Q: What does ML-HSE06 give for the hydrogen interstitial in monoclinic MoLiRbO$_{4}$ [Cc, monoclinic] (remark: further charges may be stable)?
A: The transition level above valence band (+1/0) is 4.13 eV.

Task: estimate the ML-r2SCAN result for the neutral gallium vacancy in tetragonal AlGaTiGe [P4/nmm, tetragonal] (Ga-rich limit).
Answer: defect formation energy 0.59 eV

Task: estimate the ML-r²SCAN+rVV10 result for the YPt$_{2}$(110)/AlTaO$_{4}$(010) interface (remark: this method failed a lab check).
Answer: work of separation 1.92 J/m²

Task: estimate the ML-r²SCAN+rVV10 with HSE06 band edges result for Pm-3n W(100) on F-43m ZnSe(110) (remark: this method failed a lab check).
Answer: electron barrier 0.62 eV

Task: estimate the ML-r²SCAN+rVV10 result for amorphous S80Si12Te8 oxide (remark: a learned potential made the glass).
Answer: Young's modulus 43.3 GPa

Task: estimate the ML model of a dielectric-dependent hybrid + spin-orbit coupling result for the interface of PbSnO$_{3}$ with CaZr$_{0.75}$Ti$_{0.25}$O$_{3}$ grown on Y$_{0.5}$Bi$_{0.5}$ScO$_{3}$(001) (remark: this method failed a lab check).
Answer: hole barrier from the first layer into the second 0.86 eV

Task: estimate the ML-r2SCAN result for tetragonal HgTl$_{2}$F$_{4}$ [I4$_{1}$/amd, tetragonal].
Answer: mean electron mass 0.85 m_e

Q: What does ML-r2SCAN give for Y2Mg2Ag2Pt [C2/c]?
A: The energy of formation is -0.54 eV/atom.

Q: What does ML-r2SCAN give for tetragonal RhOs$_{3}$ [P4/mmm, tetragonal]?
A: The shear modulus is 248 GPa.

Task: estimate the ML-r²SCAN+rVV10 result for Ba3SrCaMg8Zn3Se16 [Pca21].
Answer: hole mass 1.25 m_e

Q: What does ML-r2SCAN give for hexagonal BaPdSr(0001) [P6$_{3}$/mmc, hexagonal]?
A: The adsorption energy of OOH by r2SCAN is 1.23 eV.

Task: estimate the ML-r2SCAN result for an amorphous SiO$_{2}$/HfO$_{2}$ stack with an oxide layer whose cations are 75% gallium and 25% rubidium (remark: a learned potential made the glass; this method failed a lab check; the HfO2 is largely crystalline).
Answer: threshold shift -0.564 V

Q: What does ML-r2SCAN give for an amorphous SiO$_{2}$/HfO$_{2}$ stack with an oxide layer whose cations are 50% beryllium and 50% bismuth (remark: a learned potential made the glass; this method failed a lab check; the HfO2 is largely crystalline)?
A: The threshold shift is -0.409 V.

Task: estimate the ML-r2SCAN result for monoclinic Au$_{3}$Hf$_{2}$ [C2/m, monoclinic].
Answer: energy of formation -0.52 eV/atom

Task: estimate the ML-r²SCAN with HSE06 band edges result for a substitutional silver impurity at the lithium site in tetragonal Li$_{2}$CN$_{2}$ [I4/mmm, tetragonal] (remark: further charges may be stable).
Answer: transition level above valence band (0/-1) 4.44 eV

Task: estimate the ML-r²SCAN+rVV10 result for P6/mmm MgB2(10-10) on F-43m GaN(111)A (remark: this method failed a lab check).
Answer: work of separation 4.04 J/m²

Q: What does ML-HSE06 give for tetragonal Bi$_{4}$ZnTi$_{2}$MgO$_{12}$ [I-42d, tetragonal]?
A: The electronic permittivity is 5.25.

Q: What does ML-r2SCAN give for the (110) surface of CrMn2Pt [P4/mmm]?
A: The surface energy is 1.92 J/m2.

Q: What does ML-r2SCAN give for triclinic In$_{2}$Zn$_{2}$Na$_{2}$GeS$_{8}$ [P-1, triclinic]?
A: The hole mass is 1.90 m_e.

Task: estimate the ML-r2SCAN result for the neutral scandium vacancy in cubic InCu$_{2}$Sc [Fm-3m, cubic] (Sc-rich limit).
Answer: defect formation energy 1.92 eV

Task: estimate the ML-r²SCAN+U result for monoclinic CeRbCs$_{2}$F$_{6}$(10-2) [P2$_{1}$/c, monoclinic] (from the bulk band edges).
Answer: ionization energy 2.65 eV

Q: What does ML-r²SCAN with HSE06 band edges give for a film of ZrZn$_{2}$ on Ge(110) (remark: this method failed a lab check)?
A: The electron barrier is 0.46 eV.

Task: estimate the ML-r²SCAN+rVV10 result for Tl(0001)/Si-terminated Ti$_{3}$SiC$_{2}$(0001) (remark: this method failed a lab check).
Answer: work of separation 1.34 J/m²

Task: estimate the ML-r2SCAN result for a neutral O vacancy in YBi2(BO3)3 [C2/c] (O-rich).
Answer: defect formation energy 5.04 eV